* RbAg2Cl3 (Cmcm): ML-r2SCAN+rVV10 effective mass of holes 1.70 m0
* Ga2N3Se3 (P2_1/c): ML-r2SCAN+rVV10 effective mass of holes 2.09 m0
* C15H13NO4 (P-1): ML-r2SCAN+rVV10 effective mass of holes 9.4 m0
* KrCl2 (I4/mmm): ML-r2SCAN+rVV10 effective mass of holes 1.97 m0
* Ba4O3F2 (C2/m): ML-r2SCAN meta-GGA effective mass of holes 3.9 m0
* Y(SO3)2 (P2_1/c): ML-r2SCAN meta-GGA effective mass of holes 7.8 m0
* Ba3Pu4O12 (Im-3): ML-r2SCAN meta-GGA effective mass of holes 7.0 m0
* NH4Ho(SO4)2·H2O (P2_1/c): ML-r2SCAN meta-GGA effective mass of holes 18.2 m0
* Rb7NaTi2O8 (P-1): ML-r2SCAN meta-GGA effective mass of holes 19.9 m0
* CsRbAgCl3 (P21/m): ML-r2SCAN+rVV10 effective mass of holes 5.9 m0
* MgB2Se4 (I-4): ML-r2SCAN+rVV10 effective mass of holes 0.97 m0
* C17H17ClBrN3O (Cc): ML-r2SCAN+rVV10 effective mass of holes 11.7 m0
* BaCeAgSe2S (Cmcm): ML-r2SCAN+rVV10 effective mass of holes 22.5 m0
* C3H9AlO9 (R-3): ML-r2SCAN+rVV10 effective mass of holes 10.6 m0
* Sr2LaScO5 (P2_1): ML-r2SCAN meta-GGA effective mass of holes 3.9 m0
* PbH4C6O3 (P-1): ML-r2SCAN+rVV10 effective mass of holes 3.5 m0
* Pu2O2(CN2) (P-3m1): ML-r2SCAN meta-GGA effective mass of holes 18.7 m0
* RbCd3V3O11 (P2_1/c): ML-r2SCAN meta-GGA effective mass of holes 5.7 m0
* Mg2MnZnSe4 (I-42m): ML-r2SCAN, averaged at 300 K, over all directions avg. m_h* 1.80 m0
* Hf(HPO3)2 (P-3m1): ML-r2SCAN+rVV10, averaged at 300 K avg. m_h* 2.02 m0
* K4MgP14 (C2/c): ML-r2SCAN+rVV10 effective mass of holes 3.7 m0
* Y2Ti3Al2O12 (Cmcm): ML-r2SCAN+U effective mass of holes 2.54 m0
* TlNO3 (R3m): ML-r2SCAN meta-GGA effective mass of holes 2.46 m0
* Ag3Sn5P6 (I-43m): ML-r2SCAN meta-GGA effective mass of holes 0.77 m0
* PbSn6GeS8 (Pm): ML-r2SCAN+rVV10 effective mass of holes 0.47 m0
* CaPu(AsO4)2 (C2/m): ML-r2SCAN meta-GGA effective mass of holes 8.3 m0
* CsCuF3 (I4/mcm): ML-r2SCAN meta-GGA effective mass of holes 5.1 m0
* Sr3NiO4 (Cmmm): ML-r2SCAN meta-GGA effective mass of holes 2.15 m0
* Ca5SrS6 (C2/m): ML-r2SCAN meta-GGA effective mass of holes 0.87 m0
* Bi2AlGaO6 (Cm): ML-r2SCAN+U effective mass of holes 1.28 m0
* K5LiO2Se (P4/mmm): ML-r2SCAN+rVV10 effective mass of holes 3.5 m0
* MgVSb2O7 (P2_1/c): ML-r2SCAN+U effective mass of holes 8.5 m0